ML estimates for materials that may not exist

[ML-r2SCAN] Y2Zn17 (R-3m, #166): mean sound speed = 3.3 km/s
[ML-r2SCAN] Na(H3PO4)(H2PO4) (sodium pentahydrogen bis(phosphate)) (P2_1/c, #14): mean sound speed = 2.7 km/s
[ML-r2SCAN] WSn (P4/nmm): mean sound speed = 2.5 km/s
[ML-r2SCAN+rVV10] La2YP2 (P4/mbm): mean sound speed = 3.1 km/s
[ML-r2SCAN+rVV10] Cs3Y3PuS8 (R-3m, #166): mean sound speed = 2.5 km/s
[ML-r2SCAN] Sr3MgIn (Cmcm, #63): mean sound speed = 2.2 km/s
[ML-r2SCAN] W2Mn3Si (R-3m): mean sound speed = 4.0 km/s
[ML-r2SCAN] LaSiRhN2 (F222): mean sound speed = 3.4 km/s
[ML-r2SCAN] EuRu13 (Im-3m, #229): mean sound speed = 3.7 km/s
[ML-r2SCAN] Gd5La3O12 (I2_12_12_1, #24): mean sound speed = 3.1 km/s
[ML-r2SCAN] NaFe4Pt2 (P4_2/mnm, #136): mean sound speed = 2.2 km/s
[ML-r2SCAN] Ca5Mg6Zn4Ga4 (Cc, #9): mean sound speed = 3.1 km/s